Estimated by a model fitted to DFT

formula & symmetry & case & method & remark & result \\
\hline
bixbyite In2O3 & Ia-3 & F on O's site next to Y on In's site & estimated HSE06 & - & binding energy with pair and constituents neutral 0.1 eV \\
ZnTe & F-43m & Pd_i [0], zinc-blende & surrogate r2SCAN & - & kinetic barrier to long-range diffusion 0.39 eV \\
wurtzite GaN & P63mc & interstitial Ga next to interstitial Ni & ML-HSE06 & shallow levels aren't counted & 0/-1 level, VBM-referenced 3.14 eV \\
3C-SiC & - & Si occupying one C site and the Li_C substitutional defect side by side & estimated HSE06 & - & complex binding energy, Li_C(+1) + Si_C(0) → Li_C–Si_C(+1) 1.21 eV \\
h-BN & - & Ca occupying one B site in the first coordination shell of the C-on-N substitution & surrogate HSE06 & - & binding energy (positive if they attract) (C_N(0) + Ca_B(0) → C_N–Ca_B(0)) 1.41 eV \\
InGaZnO4 & P2/m & nearest-neighbor pair of a H interstitial and substitutional Sn on the In sublattice, an ordered alloy & ML-predicted HSE06 & - & binding energy in the neutral charge state -0.39 eV \\
polar orthorhombic HfO2 & - & first-neighbour pair formed by an extra C atom between lattice sites and the Si-on-Hf substitution & ML-predicted HSE06 & - & binding energy (positive if they attract) (Si_Hf(0) + C_i(+4) → Si_Hf–C_i(+4)) 2.06 eV \\
diamond cubic Si & Fd-3m & extra C atom between lattice sites and Li at an interstitial site on neighbouring sites & surrogate HSE06 & - & binding energy of the +1 complex 0.71 eV \\
monoclinic ZrO2 & P21/c & In_Zr-Nb_Zr pair & ML-estimated HSE06 & - & neutral-state association energy 3.5 eV \\
cuprite Cu2O & - & Zn_Cu-V_Cu pair & ML-predicted HSE06 & - & binding energy (Fermi level at the conduction band's bottom) 0.59 eV \\
bulk 2H-MoS2 & - & interstitial Li atom adjacent to a single Fe interstitial & ML-estimated HSE06 & shallow levels aren't counted & transition level above valence band (+2/+1) 0.85 eV \\
beta-Ga2O3 & - & first-neighbour pair formed by one Co atom in an interstitial position and the Cu_Ga substitutional defect & estimated HSE06 & shallow levels aren't counted & +1/0 level relative to the VBM 2.12 eV \\
α-quartz SiO2 & - & C occupying one Si site and an interstitial C atom on neighbouring sites & ML-predicted HSE06 & shallow levels aren't counted & ε(0/-1) referenced to the valence band edge 5.92 eV \\
w-AlN & - & first-neighbour pair formed by Fe occupying one Al site and interstitial O & ML-HSE06 & - & pair binding energy (Fe_Al(0) + O_i(+1) → Fe_Al–O_i(+1)) 0.51 eV \\
α-Al2O3 & - & extra, interstitial O atom beside an Ag_Al substitution & ML-estimated HSE06 & - & binding energy associated with Ag_Al(0) + O_i(0) → Ag_Al–O_i(0) 1.36 eV \\
diamond-cubic Ge & - & Ag on Ge's site next to interstitial Ni & ML-predicted HSE06 & - & complex binding energy, Ag_Ge(0) + Ni_i(0) → Ag_Ge–Ni_i(0) 0.79 eV \\
Hf0.5Zr0.5O2 in hafnia's polar orthorhombic form, with Hf and Zr in alternate (001) planes & - & Ca_Zr-O_i pair & ML-predicted HSE06 & - & binding energy of the neutral pair 1.4 eV \\
In0.5Ga0.5As, with In and Ga in alternate (001) planes (the real alloy is mostly random) & - & nearest-neighbor pair of interstitial fluorine and molybdenum at an indium site & ML-predicted HSE06 & - & charge-conserving binding energy for Mo_In(+1) + F_i(-1) → Mo_In–F_i(0) 0.42 eV \\
beta-Si3N4 & P63/m & C on Si's site next to interstitial vanadium (V, which isn't a vacancy) & ML-HSE & - & binding energy of the complex ((C$_{Si}$-vanadium$_{i}$)$^{+1}$ formed from C$_{Si}^{0}$ + vanadium$_{i}^{+1}$, energy released on pairing) 2.04 eV \\
zircon-type ZrSiO4 & - & Be substituting for Si directly beside substitutional S on the O site & estimated HSE06 & - & fixed-charge binding energy (q = -2) 0.57 eV \\
rock-salt MgO & - & S substituting for O paired with Ba at a site normally held by Mg at nearest-neighbour distance & ML-estimated HSE06 & - & binding energy for E_F pinned at mid-gap 0.21 eV \\
hafnon, HfSiO4 & - & nearest-neighbor pair of a V_Si vacancy and Sc replacing a Si atom & estimated HSE06 & - & pair binding energy at total charge +1 1.64 eV \\
zinc-blende GaAs & - & Zn_Ga substitutional defect and an extra Mn atom between lattice sites side by side & estimated HSE06 & - & binding energy (positive if they attract) (Zn_Ga(-1) + Mn_i(0) → Zn_Ga–Mn_i(-1)) 0.17 eV \\
fluorite CaF2 & - & diffusing As interstitials [+3] & ML-estimated HSE06 & - & migration barrier 1.81 eV \\
B4 ZnO & - & Si substituting for Zn beside C substituting for O & ML-predicted HSE06 & shallow levels aren't counted & transition level above valence band (+1/0) 2.51 eV \\
zinc-blende GaSb & - & +2 state of the W_Ga-V_Ga pair & ML-predicted r2SCAN & - & rate-limiting migration barrier 1.9 eV \\
zinc-blende InP & F-43m & Ga atom occupying an In site next to interstitial N & ML-predicted HSE06 & shallow levels aren't counted & 0/-1 thermodynamic level (from VBM) 0.97 eV \\
cubic diamond (C) & - & 1NN complex of Be occupying one C site with the Sc-on-C substitution & ML-predicted HSE06 & shallow levels aren't counted & +1/0 level relative to the VBM 0.75 eV \\